Rough figures, taken from calculations and perturbed at random.

According to approximate r2SCAN meta-GGA, the change in the band offsets of Si0.75Ge0.25 relative to Si for Pb in place of Ge or Si at the interface of Si0.75Ge0.25 on Si(110) (1.19×10¹⁴ per cm²) (remark: the alloy is an ordered stand-in) equals about 0.0 eV.
The table lists the approximate HSE06 hybrid DFT change in band lineup (AlAs minus GaAs) for Bi substituting for As at the AlAs/GaAs(001) heterointerface (impurity sheet density 1.56×10¹⁴ cm⁻²) as about 0.0 eV.
If approximate r2SCAN meta-GGA is used for As substituting for P at the In0.5Al0.5P/In0.5Ga0.5P(001) heterointerface (impurity sheet density 1.55×10¹⁴ cm⁻²), the resulting change in band lineup (In0.5Al0.5P minus In0.5Ga0.5P) is -0.01 eV.
Density functional theory with approximate r2SCAN meta-GGA puts the change in band lineup (In0.5Al0.5As minus InP) for B in place of Al or In at the interface of In0.5Al0.5As on InP(001) (1.43×10¹⁴ per cm²) at about 0.00 eV.
The predicted change in band lineup (In0.5Ga0.5P minus GaAs) for nitrogen substituted for arsenic or phosphorus at the interface between In0.5Ga0.5P and the GaAs(001) substrate (impurity sheet density 0.78×10¹⁴ cm⁻²), using approximate r2SCAN meta-GGA, is about -0.02 eV.
The approximate r2SCAN meta-GGA impurity-induced band-offset change (Ge minus Si) for the Ge/Si(110) heterojunction with O incorporated interstitially at the interface (impurity sheet density 1.59×10¹⁴ cm⁻²) is about 0.01 eV.
In this work, the change in band lineup (In0.25Ga0.75N minus GaN) for Cl as an interstitial at the interface of In0.25Ga0.75N on GaN(0001) (2.85×10¹⁴ per cm²) at the approximate HSE06 hybrid DFT level is 0.98 eV.
Density functional theory with approximate r2SCAN meta-GGA puts the change in band lineup (InAs minus GaSb) for Al in place of Ga at the interface of InAs on GaSb(001) (1.33×10¹⁴ per cm²) at 0.0 eV.
What does approximate r2SCAN meta-GGA give for the change in band lineup (In0.5Al0.5As minus In0.5Ga0.5As) of O substituting for As at the In0.5Al0.5As/In0.5Ga0.5As(001) heterointerface (impurity sheet density 1.44×10¹⁴ cm⁻²)? 0.01 eV.
The approximate r2SCAN meta-GGA change in band lineup (AlAs minus GaAs) for P substituting for As at the AlAs/GaAs(001) heterointerface (impurity sheet density 0.78×10¹⁴ cm⁻²) is about -0.02 eV.
Next is Ge_Si at the GaP/Si(001) heterointerface (impurity sheet density 1.69×10¹⁴ cm⁻²), where approximate r2SCAN meta-GGA puts the change in the band offsets of GaP relative to Si at -0.03 eV.
For S_Ge at the GaAs/Ge(110) heterointerface (impurity sheet density 1.46×10¹⁴ cm⁻²) (remark: another sort of site lies lower), the change in the band offsets of GaAs relative to Ge expected from approximate HSE06 hybrid DFT is 0.41 eV.
